Surrogate-model predictions

1. orthorhombic BiVO$_{4}$(010)/ferroelectric orthorhombic HfO$_{2}$(100) interface: ML-r²SCAN+rVV10 work of separation per unit area 1.74 J m-2
2. ZrIr$_{3}$(100)/Co$_{2}$FeSi(111) interface: ML-r²SCAN+rVV10 work of separation per unit area 5.6 J m-2
3. P63/mmc Hf(0001) on Fd-3m HfW2(100): ML-r²SCAN+rVV10 work of separation per unit area 4.67 J m-2
4. Ru$_{7}$B$_{3}$(0001)/LiI(111) interface: ML-r²SCAN+rVV10 (remark: this method failed a lab check: work of separation) work of separation per unit area 1.26 J m-2